Q: What does ML-DFT (r2SCAN) give for the largely disordered Ba3W/ZrO2 interface (remark: a learned potential made the glass)?
A: The unrelaxed Wad is 3.3 J/m².

Q: What does ML-DFT (r2SCAN) give for BiNi on amorphous Al2O3 with 4.5 O/nm² between them (remark: a learned potential made the glass)?
A: The unrelaxed Wad is 1.5 J/m².

Q: What does ML-DFT (r2SCAN) give for crystalline NbPt on amorphous Al2O3 (remark: a learned potential made the glass)?
A: The unrelaxed Wad is 2.9 J/m².

Q: What does ML-DFT (r2SCAN) give for the crystalline RuTi/Al2O3 interface, interfacial oxygen 2 nm⁻² (remark: a learned potential made the glass)?
A: The unrelaxed Wad is 3.2 J/m².

Task: estimate the ML-DFT (r2SCAN) result for the CoSr/HfSiO4 interface (remark: a learned potential made the glass).
Answer: unrelaxed Wad 2.1 J/m²

Task: estimate the ML-DFT (r2SCAN) result for the Al3Ni/Al2O3 interface, interfacial oxygen 2 nm⁻² (remark: a learned potential made the glass).
Answer: unrelaxed Wad 2.0 J/m²

Task: estimate the ML-DFT (r2SCAN) result for the Tc3Ni/ZrO2 interface (remark: a learned potential made the glass).
Answer: unrelaxed Wad 2.5 J/m²

Q: What does ML-DFT (r2SCAN) give for the Tl3Ti/SiO2 interface (remark: a learned potential made the glass)?
A: The unrelaxed Wad is 0.2 J/m².

Task: estimate the ML-DFT (r2SCAN) result for the crystalline VMoN2/Al2O3 interface (remark: a learned potential made the glass).
Answer: unrelaxed Wad 1.4 J/m²

Q: What does ML-DFT (r2SCAN) give for crystalline Zr3MoN4 on amorphous Al2O3 (remark: a learned potential made the glass)?
A: The unrelaxed Wad is 1.8 J/m².

Q: What does ML-DFT (r2SCAN) give for the crystalline Mo3YN4/HfO2 interface (remark: a learned potential made the glass)?
A: The unrelaxed Wad is 2.4 J/m².

Task: estimate the ML-DFT (r2SCAN) result for crystalline MoOs on amorphous ZrO2 (remark: a learned potential made the glass).
Answer: unrelaxed Wad 2.9 J/m²

Task: estimate the ML-DFT (r2SCAN) result for the crystalline Rh3Ru/Al2O3 interface (remark: a learned potential made the glass).
Answer: unrelaxed Wad 1.2 J/m²

Task: estimate the ML-DFT (r2SCAN) result for crystalline SbMo on amorphous HfSiO4 (remark: a learned potential made the glass).
Answer: unrelaxed Wad 0.3 J/m²

Q: What does ML-DFT (r2SCAN) give for the Ru3Hf/ZrO2 interface (remark: a learned potential made the glass)?
A: The unrelaxed Wad is 3.0 J/m².

Q: What does ML-DFT (r2SCAN) give for the Pd3Mn/Al2O3 interface, interfacial oxygen 2 nm⁻² (remark: a learned potential made the glass)?
A: The unrelaxed Wad is 1.7 J/m².